Estimated by a model fitted to DFT

α-BeO, F–Nb defect pair (F_O–Nb_Be)
functional: ML-estimated HSE06 hybrid DFT
binding energy of the complex (neutral pair from neutral constituents, positive means attraction): 2.89 eV

AlAs, S–vacancy defect pair (S_As–V_As)
functional: ML-estimated HSE06 hybrid DFT
binding energy of the complex ((S_As–V_As) (q = 0) formed from S_As (q = +1) + V_As (q = -1), positive means attraction): 0.67 eV

tetragonal O3SrTi, Fe–Ga defect pair (Fe_Ti–Ga_Ti)
functional: estimated HSE06 hybrid DFT
binding energy of the complex ((Fe_Ti–Ga_Ti) (q = -2) formed from Fe_Ti (q = -1) + Ga_Ti (q = -1), positive means attraction): -0.11 eV

3C-CSi, Au–Zn defect pair (Au_Si–Zn_Si)
functional: estimated HSE06 hybrid DFT
remark: shallow levels aren't counted
transition level ε(−/2−) measured down from the CBM: 1.03 eV

monoclinic GaInO4Zn in P2/m, Ta–F defect pair (Ta_Ga–F_i), ordered alloy phase
functional: ML-predicted HSE06 hybrid DFT
binding energy of the complex ((Ta_Ga–F_i) (q = +1) formed from Ta_Ga (q = +2) + F_i (q = -1), positive means attraction): 1 eV

monoclinic HfO2, diffusion of the Se_O-V_O complex, net charge 0
functional: ML-estimated r2SCAN meta-GGA
migration barrier: 3.18 eV

monoclinic ZrO2 in P21/c, In on Zr's site next to Re on Zr's site
functional: ML-predicted HSE06 hybrid DFT
binding energy of the complex ((In_Zr–Re_Zr) (q = +1) formed from In_Zr (q = -1) + Re_Zr (q = +2), positive means attraction): 0.54 eV

Si2N2O in Cmc21, Ti on Si's site next to a vacancy of N
functional: ML-predicted HSE06 hybrid DFT
binding energy of the complex ((Ti_Si–V_N) (q = -1) formed from Ti_Si (q = 0) + V_N (q = -1), positive means attraction): 1.72 eV

c-In2O3, Ga–Na defect pair (Ga_In–Na_In)
functional: estimated HSE06 hybrid DFT
binding energy of the complex ((Ga_In–Na_In) (q = -2) formed from Ga_In (q = 0) + Na_In (q = -2), positive means attraction): 0.11 eV

α-Al2O3, Lu–Se defect pair (Lu_Al–Se_O)
functional: ML-estimated HSE06 hybrid DFT
binding energy of the complex ((Lu_Al–Se_O) (q = +2) formed from Lu_Al (q = 0) + Se_O (q = +2), positive means attraction): 0.65 eV

molybdenite (MoS2) in P63/mmc, Mg–Nb defect pair (Mg_Mo–Nb_Mo)
functional: ML-predicted HSE06 hybrid DFT
remark: shallow levels aren't counted
transition level ε(2−/3−) measured down from the CBM: 0.27 eV

romarchite (OSn), W–Be defect pair (W_Sn–Be_i)
functional: ML-predicted HSE06 hybrid DFT
binding energy of the complex (Fermi energy at mid-gap, positive means attraction): -0.08 eV

α-quartz O2Si, Ge–Be defect pair (Ge_Si–Be_i)
functional: ML-predicted HSE06 hybrid DFT
binding energy of the complex ((Ge_Si–Be_i) (q = 0) formed from Ge_Si (q = 0) + Be_i (q = 0), positive means attraction): 1.34 eV

monoclinic HfO4Zr in Pc, Sc–vacancy defect pair (Sc_Hf–V_Zr), ordered alloy phase
functional: surrogate HSE06 hybrid DFT
binding energy of the complex (neutral pair from neutral constituents, positive means attraction): 0.74 eV

Si, Lu_i migration, singly positive
functional: estimated r2SCAN meta-GGA
migration barrier: 1.8 eV

cubic AsB, Be–F defect pair (Be_B–F_As)
functional: ML-HSE06 hybrid DFT
remark: shallow levels aren't counted
transition level ε(+/0) measured from the VBM: 0.83 eV